Estimates for ideal, clean interfaces

According to ML-estimated r2SCAN+rVV10, monoclinic Co₂Al₉(001) grown on orthorhombic YCuS₂(100) (remark: this method failed a lab check: work of separation) has an interfacial work of separation of 1.03 J/m2. At the ML-estimated r2SCAN+rVV10 level, La(111) on AlF3(01−12) (rhombohedral trifluoride structure) (remark: this method failed a lab check: a work of adhesion's change between two substrates) shows an interfacial work of separation of 1.06 J/m2. At the ML-estimated r2SCAN+rVV10 level, cubic RbCaF₃(110) grown on monoclinic In₂Ge₂O₇(010) shows an interfacial work of separation of 1.14 J/m2. According to ML-estimated r2SCAN+rVV10, tetragonal YSi₂(101) grown on cubic GaP(110) (remark: this method failed a lab check: work of separation) has an interfacial work of separation of 1.24 J/m2. According to ML-estimated r2SCAN+rVV10, R-3m PtCoO2(0001) on Pna21 BeSiN2(100) (remark: this method failed a lab check: work of separation) has an interfacial work of separation of 4.74 J/m2. According to ML-estimated r2SCAN+rVV10, bcc Li(110) grown on orthorhombic P₂O₅(100) (remark: this method failed a lab check: work of separation) has an interfacial work of separation of 1.02 J/m2. According to ML-estimated r2SCAN+rVV10, orthorhombic Rh₂O₃(100) grown on cubic Rb₂S(110) has an interfacial work of separation of 0.89 J/m2. According to ML-estimated r2SCAN+rVV10, monoclinic ZrS₃(001) grown on ferroelectric orthorhombic HfO₂(100) has an interfacial work of separation of 0.34 J/m2. According to ML-estimated r2SCAN+rVV10, orthorhombic CaAg(010) grown on cubic DyH₂(110) has an interfacial work of separation of 1.05 J/m2. At the ML-estimated r2SCAN+rVV10 level, tetragonal MoO₂(101) grown on hexagonal WN(0001) shows an interfacial work of separation of 3.72 J/m2. According to ML-estimated r2SCAN+rVV10, bcc Cr(100) grown on rhombohedral KNdTe₂(101̄1) (remark: this method failed a lab check: work of separation) has an interfacial work of separation of 0.76 J/m2. At the ML-estimated r2SCAN+rVV10 level, Pnma PtGe(001) on I222 Ag2BaSnSe4(010) (remark: this method failed a lab check: work of separation) shows an interfacial work of separation of 0.75 J/m2. At the ML-estimated r2SCAN+rVV10 level, Hf(0001) on Y-terminated aluminium diboride-type YB₂(0001) (remark: this method has passed no lab check, and failed one on pairs that react) shows an interfacial work of separation of 2.59 J/m2. At the ML-estimated r2SCAN+rVV10 level, P-3m1 Ba5Ta4O15(0001) on P-3m1 MgCl2(0001) shows an interfacial work of separation of 0.26 J/m2. According to ML-estimated r2SCAN+rVV10, orthorhombic Pb₃O₄(110) grown on 4H-CdBr₂(0001) [4H polytype] has an interfacial work of separation of 0.22 J/m2. At the ML-estimated r2SCAN+rVV10 level, cubic ZrC(100) grown on hexagonal YB₂(101̄1) shows an interfacial work of separation of 2.15 J/m2. At the ML-estimated r2SCAN+rVV10 level, fcc Ni(111) grown on cubic CoSi(111) shows an interfacial work of separation of 4.06 J/m2. According to ML-estimated r2SCAN+rVV10, hexagonal Ru(101̄1) grown on hexagonal ScTe(101̄3) has an interfacial work of separation of 3.18 J/m2. According to ML-estimated r2SCAN+rVV10, cubic FeNi₃(111) grown on hexagonal BN(0001) (remark: this method failed a lab check: work of separation) has an interfacial work of separation of 1.12 J/m2. At the ML-estimated r2SCAN+rVV10 level, cubic AlAs(110) grown on cubic Cu₃NbS₄(110) shows an interfacial work of separation of 0.94 J/m2. According to ML-estimated r2SCAN+rVV10, cubic LaRh₂(111) grown on rhombohedral Ti₈C₅(0001) has an interfacial work of separation of 3.22 J/m2. At the ML-estimated r2SCAN+rVV10 level, cubic Rb₂Se(110) grown on half-Heusler ThNiSn(110) shows an interfacial work of separation of 0.94 J/m2. At the ML-estimated r2SCAN+rVV10 level, Al₃Sc(111) on calcite-type CaCO₃(101̄4) (remark: this method failed a lab check: a work of adhesion's change between two substrates) shows an interfacial work of separation of 0.71 J/m2. At the ML-estimated r2SCAN+rVV10 level, R-3m Sb(0001) on Pm-3m YAg(110) shows an interfacial work of separation of 1.42 J/m2. At the ML-estimated r2SCAN+rVV10 level, tetragonal HfH₂(101) grown on cubic LaRu₂(100) shows an interfacial work of separation of 2.77 J/m2. According to ML-estimated r2SCAN+rVV10, R-3m Ti8C5(0001) on Fm-3m Co2FeAl(111) has an interfacial work of separation of 4.79 J/m2. At the ML-estimated r2SCAN+rVV10 level, Sc(0001) on ZrO₂(001) (tetragonal zirconia type) (remark: this method failed a lab check: a work of adhesion's change between two substrates) shows an interfacial work of separation of 2.62 J/m2. According to ML-estimated r2SCAN+rVV10, P63/mmc Ru(0001) on P-31m CaSb2O6(10-11) (remark: this method failed a lab check: work of separation) has an interfacial work of separation of 1.74 J/m2. According to ML-estimated r2SCAN+rVV10, kagome CoSn(101̄0) grown on tetragonal Pt₃Ge(211) has an interfacial work of separation of 3.2 J/m2. At the ML-estimated r2SCAN+rVV10 level, Na(110) on N-terminated ε-Fe2N-type Ta₂N(0001) (remark: this method has passed no lab check, and failed one on pairs that react) shows an interfacial work of separation of 1.41 J/m2. At the ML-estimated r2SCAN+rVV10 level, hcp Os(101̄0) grown on cubic ThN(100) shows an interfacial work of separation of 3.44 J/m2. According to ML-estimated r2SCAN+rVV10, tetragonal Zr₃Te(100) grown on chalcopyrite CaGeN₂(001) (remark: this method failed a lab check: work of separation) has an interfacial work of separation of 3.05 J/m2.